Rough figures, taken from calculations and perturbed at random.

The approximate r2SCAN number for the E(d = 5.45 Å) − E(nearest pair) for q = +1 (lowest found) of P(Si)–Vac(Si) in elemental silicon is about 0.79 eV.
If you need the 3D migration barrier for H diffusing interstitially in aluminium arsenide (q = -1), approximate r2SCAN gives 1.1 eV.
In approximate r2SCAN, the binding energy E_b (energy cost of separating the pair) for F(O) (q = -1) + Mg(Hf) (q = -2) -> (F(O)-Mg(Hf)) (q = -3) associated with F on O's site next to Mg on Hf's site in HfO2 (Pca21) is about 0.6 eV.
Estimated CBO (InSe − BaMg2Bi2) for R3m InSe(0001) on P-3m1 BaMg2Bi2(0001) (approximate r²SCAN+rVV10 with HSE06 band edges): -1.06 eV.
Question: For rhombohedral MgPSe3 (0001) covered by cubic YB6 (111) (remark: this method failed a lab check: work of separation), what is the work of separation in approximate r²SCAN+rVV10? Answer: about 0.26 J/m².
Our approximate r2SCAN estimate of the E_m in the (1 0 0) plane (upper bound) for migration of the S(N)–Vac(N) pair in orthorhombic disilicon dinitride oxide (q = +2) (remark: At the highest saddle the closed shell isn't the lowest electronic state) is about 4.8 eV.
The predicted unrelaxed work of adhesion for single-layer MoS2 on a Sb (0001) electrode, using approximate r²SCAN+rVV10, is 0.3 J/m².
